Predictions of a model fitted to DFT for real and hypothetical materials:

When B8 Hf1 Ir6 Ta1 (space group P-1) is calculated with ML-DFT (r2SCAN), the plasma frequency is 3.05 eV.